About these data: all values are estimated by a machine-learned model of the named method and are neither calculated nor measured. Some random noise has been added.

Within the ML-predicted HSE06 approximation, the binding energy (positive if they attract) (between neutral defects) for Cr on Si's site next to S on Si's site in diamond cubic Si (Fd-3m) takes the value 2.3 eV.
For a system consisting of the Rh(001)/B-terminated NbB2(0001) (aluminium diboride type) stack with B impurities at 9.4e14 cm⁻² between the layers (remark: not checked against measurements), the ML-predicted r2SCAN work of separation after relaxation is 2.2 J/m2.
Note on Co(0001) on Pt-terminated PtCoO2(0001) (delafossite type) with H impurities at 6.3e14 cm⁻² between them (remark: this method has passed no lab check, and failed one on pairs that react): interfacial work of separation (both surfaces relaxed, impurity retained by the one that binds it more strongly) with ML-predicted r2SCAN+rVV10 is 4.2 J/m2.
The ML-predicted r2SCAN prediction for the interface segregation energy of N on the Si sublattice at the junction of SrSi and Si(110) (remark: an idealized interface) is -2.24 eV.
The ML-predicted r2SCAN functional places the bulk-to-interface transfer energy (dopant energy at the best interface site minus that in the semiconductor) for the Zn_i defect where V3Ge meets Si(110) (remark: an idealized interface) at about -2.07 eV.
In this work, the segregation energy for the Y5Ge3/Si(100) heterointerface hosting Bi at a site normally held by Si (remark: an idealized interface) at the ML-predicted r2SCAN level is about -1.3 eV.
Modelling a vacancy of S next to interstitial Li in 2H-MoS2 (P63/mmc) with ML-predicted HSE06, one finds that the pair binding energy (positive if bound) for neutral pair from neutral constituents is 1.0 eV.
The ML-predicted HSE06 pair binding energy (neutral defects, energy released on pairing) for a silicon–tellurium defect pair (Si_Mo–Te_S) in 2H-moly disulfide is about 0.4 eV.
Turning to a vacancy of Zr next to interstitial Au in HfZrO4 (Pc, an ordered alloy), the ML-predicted HSE06 binding energy (positive if they attract) (between neutral defects) amounts to 7.59 eV.
